# Output of a DFT surrogate for possibly hypothetical materials

Task: estimate the ML-HSE06 result for CaLaBO4 (011) (Pnma, #62) (from the bulk band edges).
Answer: ionization energy 5.57 eV

Q: What does ML-r2SCAN+U give for the (10-1) surface of SbVO4 (P21/c) (from the bulk band edges)?
A: The ionization energy is 6.38 eV.